Machine-learning estimates for real and hypothetical materials (not first-principles results):

ZnInGeAl4 (#74) by ML-r2SCAN → maximum plasma frequency 7.23 eV
ScIr2Pd2Zn2 (#12) by ML-r2SCAN → maximum plasma frequency 4.27 eV
SrPt2Sb4 (#136) by ML-r²SCAN+rVV10 → maximum plasma frequency 3.72 eV
La4InRh3 (Pmm2) by ML-r2SCAN → maximum plasma frequency 3.37 eV
Cs2Zn3In2Cu3F12 (#167) by ML-r2SCAN → maximum plasma frequency 1.57 eV
ZrNbB2 (#38) by ML-r2SCAN → maximum plasma frequency 6.34 eV
Fe4Co4CuPt4Rh3 (#65) by ML-r2SCAN → maximum plasma frequency 5.27 eV
La4Fe3IrSi4 (#156) by ML-r2SCAN → maximum plasma frequency 1.88 eV
Sr2Zn9FeO12 (#186) by ML-r2SCAN → maximum plasma frequency 0.64 eV
Ca2MgRu4P3 (#115) by ML-r2SCAN → maximum plasma frequency 3.38 eV
LaPt2Al5 (#71) by ML-r2SCAN → maximum plasma frequency 5.36 eV
MoPd2Si3 (#26) by ML-r2SCAN → maximum plasma frequency 4.31 eV
TiS4Al5 (#123) by ML-r2SCAN → maximum plasma frequency 4.17 eV
TiTa3C2Te2 (#156) by ML-r2SCAN → maximum plasma frequency 4.61 eV
Sc3ReO (#63) by ML-r2SCAN → maximum plasma frequency 2.78 eV
CrZrFeSi2 (C2/m) by ML-r2SCAN → maximum plasma frequency 1.88 eV
Y2IrSn2 (#12) by ML-r2SCAN → maximum plasma frequency 3.39 eV
PdCu2Zn8 (#44) by ML-r2SCAN → maximum plasma frequency 7.60 eV
Tm6IrRhPt2 (#146) by ML-r2SCAN → maximum plasma frequency 2.53 eV
RhInGe4 (#140) by ML-r2SCAN → maximum plasma frequency 3.91 eV
DyIrCu (#189) by ML-r2SCAN → maximum plasma frequency 3.69 eV
Ag5Ga7 (#12) by ML-r2SCAN → maximum plasma frequency 6.70 eV
Th2RhAu3 (#72) by ML-r2SCAN → maximum plasma frequency 3.35 eV
Y2MgPd (Cmmm) by ML-r2SCAN → maximum plasma frequency 4.14 eV